ordered Hf0.9375Zr0.0625O2 [P1] by ML-DFT (r2SCAN) => estimated VBM–CBM gap 4.71 eV
As1 C4 Na4 [R-3m] by ML-DFT (r2SCAN) => estimated VBM–CBM gap 0.00 eV
Mn2 S4 Ti1 [Imma] by ML-DFT (r2SCAN) => B0 72 GPa
Hf (0001)/rock salt-type VN (110) by ML-r2SCAN+rVV10 (remark: this method failed a lab check) => work of separation (WoS) 4.63 J/m2
Ge2 H1 N3 [P-3], at 300 K by ML-DFT (r2SCAN) => monoisotopic lattice thermal conductivity 31.5 W/m·K
a-SiO2 with a Ni3Be metal gate by ML-DFT (r2SCAN) (remark: a learned potential made the glass; this method failed a lab check) => effective work function (EWF) 4.40 eV
ordered W0.5Mo0.5O3 [P21], neutral O vacancy defect (v_{O}), O-rich by ML-DFT (r2SCAN) => ΔEf 2.80 eV
a-P0.8Ba0.2O1.6N0.4/4H-SiC insulator-semiconductor interface by ML-r2SCAN with hybrid band edges (remark: a learned potential made the glass; this method failed a lab check) => CBO (barrier for electrons) 3.52 eV
Mn2 Sc3 Te12 Tl5 Y2 [Cmcm] by ML-r2SCAN and r2SCAN+rVV10 => optical dielectric constant 10.9
Ag2 Mg3 Sc1(011) slab [Pmc21] by ML-DFT (r2SCAN) => γ_surf 1.02 J/m2
In5Nb2S4Br9 [P1] by ML-r2SCAN+rVV10 => conduction-band effective mass 2.8 m_0
InAlAs (In fraction 0.5625)/In0.3125Al0.125Ga0.5625As0.9375P0.0625 heterojunction on InP(110) by ML-HSE06 + spin-orbit coupling (remark: this method failed a lab check) => CBO (second layer − the first layer) -0.32 eV
Li1 S2 Tl1 [R-3m] by ML-hybrid DFT (HSE06) => estimated VBM–CBM gap 1.34 eV
a-La0.9Nd0.1O1.09N0.27/GaN insulator-semiconductor interface by ML-r2SCAN with hybrid band edges (remark: a learned potential made the glass; this method failed a lab check; 4f levels left out) => CBO (barrier for electrons) 0.78 eV
SiO2 (110) (I-42d)/Rb2CaH4 (001) by ML-r2SCAN+rVV10 with HSE06 band edges => VBO (film − the substrate) -3.29 eV
R-3m Sb2Te3(0001) on P4mm BaTiO3(100) by ML-r2SCAN+rVV10 with HSE06 band edges => VBO (film − the substrate) 2.17 eV